Values estimated by a neural network for known or invented materials (not calculations):

At the ML-r²SCAN level, a MoBa2O5(100) slab (space group #108) shows an E_vac − E_VBM of 5.11 eV.
At the ML-r2SCAN+U level, a Mo2CrF9(110) slab (space group #63) shows an E_vac − E_VBM of 6.96 eV.
At the ML-r²SCAN level, a MgCuAgSiS4(100) slab (space group #33) shows an E_vac − E_VBM of 5.47 eV.
According to ML-r²SCAN, the (10-14) surface of SrGa2N2 (space group R-3m) has an E_vac − E_VBM of 2.70 eV.
At the ML-PBEsol level, a RhLuO3 perovskite(121) slab shows an E_vac − E_VBM of 5.16 eV.
At the ML-r2SCAN+rVV10 level, an ordered Rb0.75Na0.25I(10-14) slab (space group #166) shows an E_vac − E_VBM of 5.72 eV.
At the ML-r²SCAN level, a HgSbO3(10-11) slab (space group #162) shows an E_vac − E_VBM of 7.19 eV.
At the ML-r2SCAN+rVV10 level, a SiO4Se(11-2) slab (space group #14) shows an E_vac − E_VBM of 7.53 eV.
According to ML-r²SCAN, an Y8BAl7O24(02-3) slab (space group #2) has an E_vac − E_VBM of 6.53 eV.
At the ML-r2SCAN+rVV10 level, a VAg7F12(11-20) slab (space group #148) shows an E_vac − E_VBM of 6.39 eV.
At the ML-r²SCAN level, a Nb4TiAlLa4TlO20(010) slab (space group #2) shows an E_vac − E_VBM of 6.37 eV.
According to ML-r²SCAN, a ScMg5K5S13(10-11) slab (space group #166) has an E_vac − E_VBM of 3.85 eV.